Estimates for ideal, clean interfaces

Fd-3m TiW(100) [bcc (100)] on C2/m Ta2Te3(20-1) / surrogate r2SCAN+rVV10 / work of separation 1.68 J/m²
P63/mmc Ru(10-11) on P21/m ZrSe3(001) / surrogate r2SCAN+rVV10 (remark: this method failed a lab check: work of separation) / work of separation 2.11 J/m²
ZrSiSe(001) on top of HfB2(11-20) / surrogate r2SCAN+rVV10 / work of separation 1.32 J/m²
Fd-3m PrMg2(110) on Fm-3m YH2(110) / surrogate r2SCAN+rVV10 / work of separation 1.69 J/m²
R-3m Sb2Te3(0001) on Fm-3m Mg2Si(111) / surrogate r2SCAN+rVV10 / work of separation 0.7 J/m²
InAs(100) on top of CuCrO2(1-102) / surrogate r2SCAN+rVV10 / work of separation 0.99 J/m²
NbAu2(10-10) on top of tetragonal HfO2(001) / surrogate r2SCAN+rVV10 (remark: this method failed a lab check: work of separation) / work of separation 2.2 J/m²
P4/mmm CuAu(101) on Fm-3m PbSe(100) / surrogate r2SCAN+rVV10 (remark: this method failed a lab check: work of separation) / work of separation 1.13 J/m²
R-3m PdCoO2(0001) on Imm2 Cu2GeTe3(101) / surrogate r2SCAN+rVV10 / work of separation 2.8 J/m²
Hf(0001) in contact with BN(110) (zinc blende structure) / surrogate r2SCAN+rVV10 (remark: this method failed its lab check) / work of separation 2.8 J/m²
HoRh(110) on top of ScNiSb(110) / surrogate r2SCAN+rVV10 (remark: this method failed a lab check: work of separation) / work of separation 2.55 J/m²
ZnAl2O4(110) on top of LaInO3(100) / surrogate r2SCAN+rVV10 / work of separation 2.89 J/m²
Pnma YScO3(001) on P212121 BaGeO3(001) / surrogate r2SCAN+rVV10 / work of separation 1.38 J/m²
Bi(0001) on Na2O(110) (antifluorite structure) / surrogate r2SCAN+rVV10 (remark: this method failed a lab check: a work of adhesion's change between two substrates) / work of separation 0.5 J/m²
ScB2(11-20) on top of TbHg(100) / surrogate r2SCAN+rVV10 / work of separation 2.99 J/m²
RbLuSe2(11-20) on top of RbHoS2(11-20) / surrogate r2SCAN+rVV10 / work of separation 0.54 J/m²